Crystal, Space group, Method, Energy offset of the second conduction band from the first [eV]
BaAg₂TiTe₄, "I4̄2m, #121", ML-r²SCAN+rVV10, 0.1
CsNaLiBr₃, "P2₁/m, #11", ML-r²SCAN+rVV10, 1.0
MgP₂O₆, "P2₁/c, #14", ML-DFT (r2SCAN), 1.1
Bi₇H₁₂N₄O₃Ta, "P2₁, #4", ML-r²SCAN+rVV10, 0.1
C₁₀H₆Cl₃VO₂S, "P1̄, #2", ML-r²SCAN+rVV10, 0.0
HoAs₅O₁₄, "C2/c, #15", ML-DFT (r2SCAN), 0.8
RaGa₂Ge₂O₈, "P3̄, #147", ML-DFT (r2SCAN), 2.4
C₁₇I₁₇N₃Ga, "C2/c, #15", ML-r²SCAN+rVV10, 0.3
NaSr₃Ac(PO₄)₃F, "P3̄, #147", ML-DFT (r2SCAN), 1.1
CaY₂SnO₆, "R3, #146", ML-DFT (r2SCAN), 1.9
RbH₂Cl₃, "C2/c, #15", ML-r²SCAN+rVV10, 0.9
CsGa(NH₂)₄, "P4/n, #85", ML-r²SCAN+rVV10, 1.3
RbBOSe, P4/nmm, ML-r²SCAN+rVV10, 0.4
BiBO₃, "P31c, #159", ML-DFT (r2SCAN), 1.1
CsZnF₆, "C2/m, #12", ML-DFT (r2SCAN), 1.1
NbAsO₄, "Pna2₁, #33", ML-DFT (r2SCAN), 0.0
CoK2AsS4, I-42m, ML-r²SCAN+rVV10, 1.0
Ca₂LaNbO₆, "P2₁, #4", ML-DFT (r2SCAN), 0.0
BiNiO₂F, "P2₁2₁2₁, #19", ML-DFT (r2SCAN), 0.1
C₁₂H₁₃P₃O₆, "P2₁, #4", ML-r²SCAN+rVV10, 0.0
Li3Th(PO4)(P2O7), P-1, ML-DFT (r2SCAN), 0.0
LiAl2N3Cl, Pm, ML-r²SCAN+rVV10, 1.1
SrSnH₆, "R3̄m, #166", ML-DFT (r2SCAN), 2.9
Rb₂Ag₂HfS₄, "C222, #21", ML-r²SCAN+rVV10, 0.8
C₄H₁₀ClAsO₃, "P2₁, #4", ML-r²SCAN+rVV10, 0.0
Cu₂ZnSiTeS₃, "Cm, #8", ML-DFT (r2SCAN), 0.9
Y2PdO4, P4/ncc, ML-DFT (r2SCAN), 0.0
TlSrBr₂Cl, "Cmcm, #63", ML-r²SCAN+rVV10, 0.4
MgHg₂Te₃, "Imm2, #44", ML-r²SCAN+rVV10, 1.7
BaAgSeF, P4/nmm, ML-DFT (r2SCAN), 1.2
C₁₂H₁₀Ag₂O₆, "C2/c, #15", ML-r²SCAN+rVV10, 0.0
Sn12H18Br4NiO3, P-1, ML-r²SCAN+rVV10, 0.2